A fitted model's guesses for materials that may not exist (not calculations)

Fe3Si on 3C-SiC(001) by ML-r²SCAN with HSE06 band edges (remark: this method failed a lab check) -> n-type Schottky barrier height 0.39 eV
RhSi/AlGaSb2(110) stack by ML-r²SCAN with HSE06 band edges (remark: this method failed a lab check) -> n-type Schottky barrier height 0.41 eV
Cr3Ge on InGaAs2(001) by ML-r²SCAN with HSE06 band edges (remark: this method failed a lab check) -> n-type Schottky barrier height -0.01 eV
RhSn2/ZnS(110) stack by ML-r²SCAN with HSE06 band edges (remark: this method failed a lab check) -> n-type Schottky barrier height 1.62 eV
Sc3RuC4/GaAs(001) stack by ML-r²SCAN with HSE06 band edges (remark: this method failed a lab check) -> n-type Schottky barrier height 0.34 eV
Zr3Ir on H-terminated diamond(111) by ML-r²SCAN with HSE06 band edges (remark: this method failed a lab check) -> n-type Schottky barrier height 4.13 eV
TiCr2 on Ge(001) by ML-r²SCAN with HSE06 band edges (remark: this method failed a lab check) -> n-type Schottky barrier height 0.50 eV
Pt2Ga3/AlGaAs2(001) stack by ML-r²SCAN with HSE06 band edges (remark: this method failed a lab check) -> n-type Schottky barrier height 1.00 eV
Fe2As on AlN(000-1) by ML-r²SCAN with HSE06 band edges (remark: this method failed a lab check) -> n-type Schottky barrier height 3.19 eV
NbGe2/AlN(10-10) stack by ML-r²SCAN with HSE06 band edges (remark: this method failed a lab check) -> n-type Schottky barrier height 2.38 eV
HfGe/InAs(001) stack by ML-r²SCAN with HSE06 band edges (remark: this method failed a lab check) -> n-type Schottky barrier height -0.41 eV
La3In/Ge(111) stack by ML-r²SCAN with HSE06 band edges (remark: this method failed a lab check) -> n-type Schottky barrier height 0.42 eV
ScRh3 on InP(001) by ML-r²SCAN with HSE06 band edges (remark: this method failed a lab check) -> n-type Schottky barrier height 0.27 eV
YNi/CdS(0001) stack by ML-r²SCAN with HSE06 band edges (remark: this method failed a lab check) -> n-type Schottky barrier height -0.37 eV
Zr on 4H-SiC(000-1) by ML-r²SCAN with HSE06 band edges (remark: this method failed a lab check) -> n-type Schottky barrier height 0.96 eV
Pd2B/β-Ga2O3(-201) stack by ML-r²SCAN with HSE06 band edges (remark: this method failed a lab check) -> n-type Schottky barrier height 0.27 eV
Zr2Ni on GaSb(001) by ML-r²SCAN with HSE06 band edges (remark: this method failed a lab check) -> n-type Schottky barrier height 0.35 eV
TaPd2/ZnSe(001) stack by ML-r²SCAN with HSE06 band edges (remark: this method failed a lab check) -> n-type Schottky barrier height 1.21 eV
Ti2N/c-BN(001) stack by ML-r²SCAN with HSE06 band edges (remark: this method failed a lab check) -> n-type Schottky barrier height 3.45 eV
PtCoO2/InGaP2(001) stack by ML-r²SCAN with HSE06 band edges (remark: this method failed a lab check) -> n-type Schottky barrier height 0.76 eV
TiB on AlN(0001) by ML-r²SCAN with HSE06 band edges (remark: this method failed a lab check) -> n-type Schottky barrier height 2.92 eV
LaZn on diamond(001) by ML-r²SCAN with HSE06 band edges (remark: this method failed a lab check) -> n-type Schottky barrier height 4.48 eV
TaAl3/N-terminated diamond(001) stack by ML-r²SCAN with HSE06 band edges (remark: this method failed a lab check) -> n-type Schottky barrier height 3.33 eV
Sc5Pb3/GaN(000-1) stack by ML-r²SCAN with HSE06 band edges (remark: this method failed a lab check) -> n-type Schottky barrier height 0.28 eV
PdH/Si(001) stack by ML-r²SCAN with HSE06 band edges (remark: this method failed a lab check) -> n-type Schottky barrier height 0.58 eV
W2B/Ge(111) stack by ML-r²SCAN with HSE06 band edges (remark: this method failed a lab check) -> n-type Schottky barrier height 0.58 eV
PdCu3/H-terminated diamond(110) stack by ML-r²SCAN with HSE06 band edges (remark: this method failed a lab check) -> n-type Schottky barrier height 4.90 eV
NbPtSi on InAlAs2(001) by ML-r²SCAN with HSE06 band edges (remark: this method failed a lab check) -> n-type Schottky barrier height 0.64 eV
ScPd2Ga/SiGe(001) stack by ML-r²SCAN with HSE06 band edges (remark: this method failed a lab check) -> n-type Schottky barrier height 0.50 eV
ZrZn/ZnO(0001) stack by ML-r²SCAN with HSE06 band edges (remark: this method failed a lab check) -> n-type Schottky barrier height -0.69 eV
Zr3Si2/AlN(10-10) stack by ML-r²SCAN with HSE06 band edges (remark: this method failed a lab check) -> n-type Schottky barrier height 2.40 eV
ScZn12/GaN(0001) stack by ML-r²SCAN with HSE06 band edges (remark: this method failed a lab check) -> n-type Schottky barrier height 1.11 eV